Estimated by a model fitted to DFT

Within surrogate r2SCAN+rVV10, R-3m Ti5Al2C3(0001) on P4/nmm Ba2OTe(001) (remark: this method failed a lab check: work of separation) is found to have a work of separation W_sep of 1 J/m^2.
Within surrogate r2SCAN+rVV10, sodium (110) on top of hafnium trisulfide (001) (remark: this method failed a lab check: work of separation) is found to have a work of separation W_sep of 1.24 J/m^2.
Within surrogate r2SCAN+rVV10, Zr2Ni (101) on top of Zr2N2S (0001) (remark: this method failed a lab check: work of separation) is found to have a work of separation W_sep of 2.92 J/m^2.
Within surrogate r2SCAN+rVV10, zinc telluride (110) on top of sodium bromide (100) is found to have a work of separation W_sep of 0.23 J/m^2.
Within surrogate r2SCAN+rVV10, P63/m Ti3Se4(10-10) on I4/mmm Bi2O2Se(103) (remark: this method failed a lab check: work of separation) is found to have a work of separation W_sep of 1.42 J/m^2.
hafnium triselenide (10-1) on top of indium arsenide (110) was studied in surrogate r2SCAN+rVV10, where its work of separation W_sep equals 0.49 J/m^2.
ruthenium (0001) on top of nickel subsulfide (10-11) was studied in surrogate r2SCAN+rVV10, where its work of separation W_sep equals 2.92 J/m^2.
Within surrogate r2SCAN+rVV10, tin telluride (100) on top of dicalcium stannide (100) is found to have a work of separation W_sep of 1.1 J/m^2.
Within surrogate r2SCAN+rVV10, indium (110) on top of tantalum oxynitride (100) (remark: this method failed a lab check: work of separation) is found to have a work of separation W_sep of 0.72 J/m^2.
Within surrogate r2SCAN+rVV10, indium arsenide (110) on top of silver indium selenide (101) is found to have a work of separation W_sep of 0.67 J/m^2.
TaNi2 (001) on top of copper(I) bromide (110) was studied in surrogate r2SCAN+rVV10 (remark: this method failed a lab check: work of separation), where its work of separation W_sep equals 1.91 J/m^2.
ScPd3 (110) on top of niobium disilicide (10-10) was studied in surrogate r2SCAN+rVV10, where its work of separation W_sep equals 4.67 J/m^2.